According to ML-hybrid DFT (HSE06), the V$_\text{Au}$ defect in tetragonal RaAu$_2$O$_4$ (space group I4$_1$/a) (remark: further charges may be stable) has a (+/0) defect level above the top of the valence band of 0.99 eV. At the ML-r²SCAN+rVV10 with HSE06 band edges level, the Cr$_\text{Bi}$ defect in rhombohedral bismuth triiodide (space group R$\bar{3}$) (remark: further charges may be stable) shows a (+/0) defect level above the top of the valence band of 0.45 eV. According to ML-hybrid DFT (HSE06), interstitial O in Al2BP3O12 (space group P63/m) (remark: further charges may be stable) has a (+/0) defect level above the top of the valence band of 1.32 eV. At the ML-r²SCAN+rVV10 with HSE06 band edges level, the V$_\text{F}$ defect in monoclinic ZrSnF$_6$ (space group P2/c) (remark: further charges may be stable) shows a (+/0) defect level above the top of the valence band of 3.62 eV. At the ML-r²SCAN with HSE06 band edges level, the H$_\text{i}$ defect in orthorhombic HfSn$_3$O$_8$ (space group Cmmm) (remark: further charges may be stable) shows a (+/0) defect level above the top of the valence band of 3.48 eV. At the ML-hybrid DFT (HSE06) level, the Pr$_\text{Ba}$ defect in monoclinic BaSi$_7$N$_{10}$ (space group Pc) (remark: further charges may be stable; 4f levels left out) shows a (+/0) defect level above the top of the valence band of 3.93 eV. At the ML-r²SCAN with HSE06 band edges level, Sm on In's site in InF3 (space group R-3c) (remark: further charges may be stable; 4f levels left out) shows a (+/0) defect level above the top of the valence band of 1.71 eV. According to ML-r²SCAN+rVV10 with HSE06 band edges, the Th$_\text{i}$ defect in orthorhombic Ra$_3$ThS$_7$ (space group Imm2) (remark: further charges may be stable) has a (+/0) defect level above the top of the valence band of 2.22 eV. According to ML-hybrid DFT (HSE06), a Ti-on-K antisite defect in K2LiTiAs2 (space group Ibam) (remark: further charges may be stable) has a (+/0) defect level above the top of the valence band of 1.05 eV. According to ML-hybrid DFT (HSE06), the N$_\text{S}$ defect in tetragonal Zn$_3$GeAs$_2$S$_2$ (space group P$\bar{4}$m2) (remark: further charges may be stable) has a (+/0) defect level above the top of the valence band of 0.01 eV. According to ML-hybrid DFT (HSE06), F on S's site in Al4(P2S6)3 (space group C2) (remark: further charges may be stable) has a (+/0) defect level above the top of the valence band of 1.43 eV. According to ML-r²SCAN with HSE06 band edges, the N$_\text{O}$ defect in orthorhombic yttrium cobaltite (remark: further charges may be stable) has a (+/0) defect level above the top of the valence band of 1.45 eV.